{"formula": "Al2Gd4O9", "sg": "C2/c", "xc": "ML-r2SCAN", "shear modulus of elasticity [GPa]": 63}
{"formula": "Al5Co6Si", "sg": "Cmce", "xc": "ML-r2SCAN", "shear modulus of elasticity [GPa]": 126}
{"formula": "CuNdGe", "sg": "I41md", "xc": "ML-r2SCAN", "shear modulus of elasticity [GPa]": 45.6}
{"formula": "Sc10Y4Cs2O3", "sg": "Fm-3m", "xc": "ML-r2SCAN", "shear modulus of elasticity [GPa]": 22.8}